A fitted model's guesses for known or invented materials (not simulated directly).

Calculations on Ba$_{3}$O$_{4}$S$_{2}$VZn in P6$_{3}$, no. 173 (T = 300 K) with ML-r2SCAN yield a κ$_{lat}$ without phonon-isotope scattering of 1.49 W m⁻¹ K⁻¹.
With ML-r²SCAN+U, we obtain for CoCuO$_{6}$RbTl$_{7}$ in C2/m, no. 12 (T = 300 K) a κ$_{lat}$ without phonon-isotope scattering of 0.60 W m⁻¹ K⁻¹.
Calculations on MgCd2BeTe4 in I-4 (at 300 K) with ML-r²SCAN+rVV10 yield a κ$_{lat}$ without phonon-isotope scattering of 5.2 W m⁻¹ K⁻¹.
Calculations on In$_{9}$Sb$_{5}$Te$_{6}$ in Pmm2, no. 25 (temperature: 300) with ML-r²SCAN+rVV10 yield a lattice contribution to the thermal conductivity at 300 K (directional average, single isotope per element, r2SCAN + BTE) of 1.91 W m⁻¹ K⁻¹.
With ML-r²SCAN+U, we obtain for Th4Ti5Pd2O20 in P1 (at 300 K) a κ$_{lat}$ without phonon-isotope scattering of 2.81 W m⁻¹ K⁻¹.
With ML-r2SCAN, we obtain for ZnBeSe2 in I-42d (at 300 K) a κ$_{lat}$ without phonon-isotope scattering of 19.3 W m⁻¹ K⁻¹.
With ML-r2SCAN, we obtain for Ca$_{3}$Mg$_{3}$O$_{7}$S$_{3}$Sn$_{2}$ in Cc, no. 9 (T = 300 K) a κ$_{lat}$ without phonon-isotope scattering of 2.45 W m⁻¹ K⁻¹.
With ML-r2SCAN, we obtain for GeSrTe$_{2}$ in R$\bar{3}$m, no. 166 (temperature: 300) a lattice contribution to the thermal conductivity at 300 K (directional average, single isotope per element, r2SCAN + BTE) of 0.92 W m⁻¹ K⁻¹.
With ML-r2SCAN, we obtain for Fe$_{2}$Mo$_{3}$O$_{12}$ (ferric molybdate) in P$\bar{3}$, no. 147 (T = 300 K) a κ$_{lat}$ without phonon-isotope scattering of 1.45 W m⁻¹ K⁻¹.
With ML-r2SCAN, we obtain for CuMgGe3N5 in C2 (at 300 K) a κ$_{lat}$ without phonon-isotope scattering of 30.1 W m⁻¹ K⁻¹.
With ML-r2SCAN, we obtain for GaNaP$_{4}$Si$_{28}$ in F$\bar{4}$3m, no. 216 (temperature: 300) a lattice contribution to the thermal conductivity at 300 K (directional average, single isotope per element, r2SCAN + BTE) of 7.7 W m⁻¹ K⁻¹.
Calculations on wurtzite-stannite CZGSe with ML-r2SCAN yield a lattice contribution to the thermal conductivity at 300 K (directional average, single isotope per element, r2SCAN + BTE) of 5.8 W m⁻¹ K⁻¹.
With ML-r²SCAN+rVV10, we obtain for AgCuIn$_{2}$S$_{2}$Se$_{2}$ in C2, no. 5 a lattice contribution to the thermal conductivity at 300 K (directional average, single isotope per element, r2SCAN + BTE) of 1.33 W m⁻¹ K⁻¹.
Calculations on B$_{4}$GaK$_{3}$O$_{9}$ in P2$_{1}$/m, no. 11 (T = 300 K) with ML-r2SCAN yield a κ$_{lat}$ without phonon-isotope scattering of 1.43 W m⁻¹ K⁻¹.
With ML-r2SCAN, we obtain for SrCa3Ir4Se16 in P1 (at 300 K) a κ$_{lat}$ without phonon-isotope scattering of 0.92 W m⁻¹ K⁻¹.
Calculations on FeSiMoO6 in P42nm, tetragonal (at a temperature of 300 K) with ML-r²SCAN+U yield a κ$_{lat}$ without phonon-isotope scattering of 14.1 W m⁻¹ K⁻¹.
With ML-r²SCAN+rVV10, we obtain for NiPRbS$_{4}$ in P4$_{2}$/mnm, no. 136 (T = 300 K) a κ$_{lat}$ without phonon-isotope scattering of 1.14 W m⁻¹ K⁻¹.
Calculations on NaCrO3 in R-3 (at 300 K) with ML-r2SCAN yield a κ$_{lat}$ without phonon-isotope scattering of 4.5 W m⁻¹ K⁻¹.
With ML-r2SCAN, we obtain for AuCa$_{2}$I$_{4}$O$_{14}$Rb in P1, no. 1 (T = 300 K) a κ$_{lat}$ without phonon-isotope scattering of 0.96 W m⁻¹ K⁻¹.
With ML-r2SCAN, we obtain for Bi$_{6}$O$_{12}$Zr in P1, no. 1 (temperature: 300) a lattice contribution to the thermal conductivity at 300 K (directional average, single isotope per element, r2SCAN + BTE) of 1.17 W m⁻¹ K⁻¹.
With ML-r2SCAN, we obtain for Bi2CuInO6 in Pbam (at 300 K) a κ$_{lat}$ without phonon-isotope scattering of 2.44 W m⁻¹ K⁻¹.
With ML-r2SCAN, we obtain for O$_{5}$RuSr in Cc, no. 9 (T = 300 K) a κ$_{lat}$ without phonon-isotope scattering of 1.36 W m⁻¹ K⁻¹.
With ML-r2SCAN, we obtain for Mg2AgInTe4 in I-4 a lattice contribution to the thermal conductivity at 300 K (directional average, single isotope per element, r2SCAN + BTE) of 2.81 W m⁻¹ K⁻¹.
With ML-r2SCAN, we obtain for BeO$_{12}$S$_{3}$Sn$_{4}$ in P$\bar{1}$, no. 2 a lattice contribution to the thermal conductivity at 300 K (directional average, single isotope per element, r2SCAN + BTE) of 0.79 W m⁻¹ K⁻¹.